Estimates, from a fitted model

# ML-estimated rigidity modulus [GPa]
Ba5Sb3 is 15.6
ZrPt₂ is 65
Ti₃In₀.₀₅Al₁.₀₅Yb₁.₈ is 34.8
Zn₀.₇₅Mg₁.₂₅Si₀.₄₄Sn₀.₅₅Bi₀.₀₁ (Fm3̄m) is 38.3
Er₂CuBi₄O₁₀ is 41.3
Ta₃AgC₂ (P6₃/mmc) is 105
Ni2P2TiZn is 73
Fe₀.₉₈Ni₀.₀₂ is 78
Mg1.98Mn0.02Si0.44Ge0.55Bi0.01 is 46.7
Mg3Ga2Si3O12 is 85
MgMoF₈ is 18.4
magnesium germanium arsenide is 27.4
HfZr2N3 is 159
CeTiV is 22.1
Ni₂SnO₄ is 74
LaMn₁₂ is 64
SrScO₃ is 65
GeAs3 is 27.8
LiCe₂Si₂O₄ is 55
Al₀.₈Co₅.₀₅₆As₁.₂₆₄W₀.₈₈ is 84
Co₈Cr₃Si₃O₂₄ is 45.6
SbPCr₂O₈ is 80
K₅OsBr₉ is 5.8
Fe₀.₀₃Co₀.₉₇Si₂ is 76